Rough figures, taken from calculations and perturbed at random

## beta-Ga2O3, indium-for-gallium substitution neighboring the gallium vacancy
approximate HSE results
remark: In_Ga–v_Ga can rearrange into a lower defect
(-1/-2) level relative to the valence band maximum: 2.38 eV

## monoclinic O2Zr [P2_1/c], carbon-for-oxygen substitution neighboring a carbon-for-oxygen substitution
approximate HSE results
remark: C_O–C_O(+8) has rearranged away from the named sites; C_O–C_O(+8) may not be converged; C_O–C_O(+6) may not be converged; a level of C_O–C_O may be missing
(+8/+6) level relative to the valence band maximum: 1.24 eV

## 4H-CSi, oxygen-for-carbon substitution neighboring a titanium-for-silicon substitution
approximate HSE results
(0/-1) level relative to the valence band maximum: 2.53 eV

## zincite (OZn), silver-for-zinc substitution neighboring a tin-for-zinc substitution
approximate HSE results
remark: at or just beyond a band edge in HSE06
(+1/0) level relative to the valence band maximum: 2.51 eV

## w-AlN, scandium-for-aluminum substitution neighboring a zirconium-for-aluminum substitution
approximate HSE results
(0/-1) level relative to the valence band maximum: 5.25 eV

## monoclinic HfO2 [P2_1/c], magnesium-for-hafnium substitution neighboring an yttrium-for-hafnium substitution
approximate HSE results
remark: the host may rearrange around Mg_Hf–Y_Hf(+1)
(+1/0) level relative to the valence band maximum: 0.92 eV

## BN [F-43m], C on N's site next to a vacancy of N
approximate HSE results
remark: C_N–v_N can rearrange into a lower defect
(0/-1) level relative to the valence band maximum: 5.01 eV

## diamond cubic Si, zinc on a lattice site neighboring interstitial iron
approximate HSE results
remark: at or just beyond a band edge in HSE06
(+1/0) level relative to the valence band maximum: 0.38 eV

## quartz (O2Si) [P3_221], interstitial copper
approximate HSE results
remark: the host may rearrange around Cu_i(-1)
(+1/-1) level relative to the valence band maximum: 6.28 eV

## beta-N4Si3, carbon-for-nitrogen substitution neighboring silicon on the nitrogen site
approximate HSE results
remark: the host may rearrange around C_N–Si_N(+2)
(+2/0) level relative to the valence band maximum: 0.02 eV

## ordered Hf0.5Zr0.5O2 [Pc], tungsten-for-hafnium substitution neighboring an yttrium-for-hafnium substitution, chemically ordered alloy
approximate HSE results
remark: some electrons of W_Hf–Y_Hf(-4) may be the host's own; some electrons of W_Hf–Y_Hf(-5) may be the host's own; W_Hf–Y_Hf(-5) may not be converged
(-4/-5) level relative to the valence band maximum: 5.37 eV

## sapphire (Al2O3), magnesium-for-aluminum substitution neighboring a magnesium-for-aluminum substitution
approximate HSE results
(+1/0) level relative to the valence band maximum: -0.07 eV